These calculated values have been blurred a little, so none is exact.

Property: n-SBH change; system: a-Ti0.50Si0.50/Si (contact sample 1, dopant: In_Si, plane 3, site 2, NN: 4 Si); approximate r²SCAN (VASP, relaxed) value: about 0.4 eV.
The predicted (3+/2+) level relative to the valence band maximum for Ca on the Al site neighboring an interstitial Cu atom (Ca_Al–Cu_i) in α-Al2O3 (#167) (remark: Ca_Al–Cu_i(+3) may not be converged), using approximate r2SCAN meta-GGA, is -0.14 eV.
Note on N on the S site neighboring N on the S site (N_S–N_S) in 2H-WS2: association energy (neutral defects, positive = bound) with approximate HSE06 hybrid DFT is about 0.20 eV.
As for N on the O site neighboring Nb on the Sn site (N_O–Nb_Sn) in rutile SnO2 (#136), the metastable (4+/3+) level relative to the valence band maximum with approximate HSE06 hybrid DFT comes out at about 0.6 eV.
Here the barrier to long-range migration in three dimensions for Pd migration by the interstitial mechanism in Sc2O3 (Ia-3, bixbyite, charge +2, unpaired electrons: 2) (remark: If the spin changes on the way, to 0 unpaired electrons, the barrier in r2SCAN could be as low as 1.37 eV; If the spin changes on the way, to 0 unpaired electrons, the barrier in HSE06 could be as low as 1.28 eV) is given by approximate HSE06 hybrid DFT as about 2.50 eV.
Turning to Co-vacancy-assisted migration of Co-site Si in hcp Co, the approximate r2SCAN meta-GGA activation energy for diffusion amounts to 2.70 eV.
At the approximate r2SCAN meta-GGA level, the energy of the interstitial configuration in the interior of the In0.5Ga0.5P layer, measured from the primary interface site for the copper interstitial at the interface between In0.5Al0.5P and the In0.5Ga0.5P(001) substrate (2D concentration of 1.55×10¹⁴ atoms per cm²) is 0.17 eV.
System: Na as an interstitial at the interface of Ge on Si(110) (1.59×10¹⁴ per cm²); functional: approximate HSE06 hybrid DFT; interfacial segregation energy (Si bulk reference): -0.35 eV.
